Rough figures, taken from calculations and perturbed at random

Compound; Symmetry; System; Functional; Remark; Result
bixbyite In2O3; Ia-3; Hf occupying one In site and the N-on-O substitution on neighbouring sites; approximate HSE06; "Hf_In–N_O(+5) has rearranged away from the named sites; Hf_In–N_O(+5) may not be converged; Hf_In–N_O(+3) has rearranged away from the named sites"; location of ε(+5/+3) above the valence band edge 0.43 eV
monoclinic HfO2; -; S on O's site next to Ti on Hf's site; approximate HSE06; -; ε(0/-1) referenced to the valence band edge 3.96 eV